Machine-learning estimates, not calculations

| compound | theory | remark | result |
|---|---|---|---|
| hexagonal Re(10-11)/orthorhombic ZrGeTe4(010) interface | ML-r2SCAN+rVV10 | this method failed a lab check: work of separation | work per unit area to separate the interface into two free surfaces 2.3 J/m2 |
| W(110) on sinoite-structured Si2N2O(010) | ML-r2SCAN+rVV10 | this method failed its lab check | reversible work per unit area to separate the interface into two free surfaces 2.66 J/m2 |